Surrogate-model predictions

Ta on Hf's site next to interstitial vanadium (V, which isn't a vacancy) in monoclinic HfO2 in P21/c was studied in ML-predicted HSE, where its pair binding energy (> 0 is attractive) for neutral pair from neutral constituents equals 0.65 eV.
The vacancy–Sb complex (V_Si–Sb_C) in 3C-SiC in F-43m, no. 216 was studied in surrogate HSE, where its pair binding energy (> 0 is attractive) for (Sb_C-V_Si)¹⁺ formed from Sb_C¹⁺ + V_Si⁰ equals 3.24 eV.